# A fitted model's guesses for real and hypothetical materials (not calculations)

formula; theory; remark; result
Al0.6875Ga0.3125P0.625Sb0.375–InAlAs (In content 6.25%) heterointerface on a (001) GaAs substrate; ML-HSE06 + spin-orbit coupling; this method failed a lab check; valence band discontinuity ΔE_v (positive if higher in Al0.6875Ga0.3125P0.625Sb0.375) 0.6 eV
GeSn (Sn content 12.5%)–SiGe (Ge content 90.625%) heterointerface on a (001) Si substrate; ML-HSE06 + spin-orbit coupling; this method failed a lab check; valence band discontinuity ΔE_v (positive if higher in Ge0.875Sn0.125) 0.4 eV
InAs0.1875P0.8125/In0.5Ga0.5As on InP(001); ML-HSE06 + spin-orbit coupling; this method failed a lab check; valence band discontinuity ΔE_v (positive if higher in InAs0.1875P0.8125) -0.3 eV
ZnS–AlPSb (Sb content 25%) heterointerface on a (001) Si0.875Ge0.125 substrate; ML-HSE06 + spin-orbit coupling; this method failed a lab check; valence band discontinuity ΔE_v (positive if higher in ZnS) -1.4 eV
HgMgSe (Hg content 12.5%)–HgMgSe (Hg content 25%) heterointerface on a (001) InP substrate; ML-HSE06 + spin-orbit coupling; this method failed a lab check; valence band discontinuity ΔE_v (positive if higher in Hg0.125Mg0.875Se) -0.2 eV
ZnCdTe (Zn content 50%)–GaAsSb (Sb content 93.75%) heterointerface on a (110) GaSb substrate; ML-HSE06 + spin-orbit coupling; this method failed a lab check; valence band discontinuity ΔE_v (positive if higher in Zn0.5Cd0.5Te) -0.6 eV
Hg0.3125Zn0.4375Cd0.25S/InP on GaAs(001); ML-HSE06 + spin-orbit coupling; this method failed a lab check; valence band discontinuity ΔE_v (positive if higher in Hg0.3125Zn0.4375Cd0.25S) -0.8 eV
InGaAs (In content 25%)–In0.125Al0.375Ga0.5As heterointerface on a (001) In0.5Ga0.5P substrate; ML-HSE06 + spin-orbit coupling; this method failed a lab check; valence band discontinuity ΔE_v (positive if higher in In0.25Ga0.75As) 0.3 eV
SiGe (Ge content 53.125%)–In0.1875Al0.8125As0.4375P0.5625 heterointerface on a (110) Si substrate; ML-HSE06 + spin-orbit coupling; this method failed a lab check; valence band discontinuity ΔE_v (positive if higher in Si0.46875Ge0.53125) 0.8 eV
CdS0.25Se0.4375Te0.3125–InP heterointerface on a (001) GaSb substrate; ML-HSE06 + spin-orbit coupling; this method failed a lab check; valence band discontinuity ΔE_v (positive if higher in CdS0.25Se0.4375Te0.3125) -0.2 eV
Al0.3125Ga0.6875As0.9375P0.0625–InGaP (In content 56.25%) heterointerface on a (001) GaAs substrate; ML-HSE06 + spin-orbit coupling; this method failed a lab check; valence band discontinuity ΔE_v (positive if higher in Al0.3125Ga0.6875As0.9375P0.0625) 0.3 eV
In0.5Ga0.5As/Si0.25Ge0.75 on GaAs(110); ML-HSE06 + spin-orbit coupling; this method failed a lab check; valence band discontinuity ΔE_v (positive if higher in In0.5Ga0.5As) -0.2 eV